These calculated values have been blurred a little, so none is exact

Q: What does approximate HSE06 give for a nearest-neighbor pair of Nb substituting for Hf and Ba in place of one Hf atom in monoclinic HfO2 (remark: the host may rearrange around Ba_Hf–Nb_Hf(+1); the host may rearrange around Ba_Hf(0))?
A: The energy lowering upon pairing, Ba_Hf(0) + Nb_Hf(+1) → Ba_Hf–Nb_Hf(+1) is 0.52 eV.

Q: What does approximate HSE06 give for the Cl_O substitutional defect paired with the Ge_Al substitutional defect at nearest-neighbour distance in α-Al2O3?
A: The pair binding energy at total charge +2 is -0.82 eV.

Task: estimate the approximate HSE06 result for a single Ga vacancy and a single Zr atom replacing Ga on neighbouring sites in β-Ga2O3 (remark: Zr_Ga–v_Ga can rearrange into a lower defect).
Answer: E(0/-2) − E_VBM 1.22 eV

Q: What does approximate HSE06 give for an interstitial H atom as a nearest neighbour of an extra H atom between lattice sites in 4H-SiC?
A: The energy released by the reaction H_i(-1) + H_i(+1) → H_i–H_i(0) is 1.43 eV.

Task: estimate the approximate HSE06 result for interstitial hydrogen beside nitrogen replacing a phosphorus atom in cubic InP (F-43m).
Answer: Fermi-level-dependent binding energy at mid-gap 1.01 eV

Task: estimate the approximate HSE06 result for the Be_B-Mg_B complex in h-BN (P63/mmc) (remark: the host may rearrange around Be_B–Mg_B(+1)).
Answer: binding energy of the +1 complex 1.11 eV

Task: estimate the approximate HSE06 result for substitutional fluorine on the oxygen sublattice next to germanium at an yttrium site in bixbyite Y2O3.
Answer: ε(-1/-2) above the valence band maximum 5.33 eV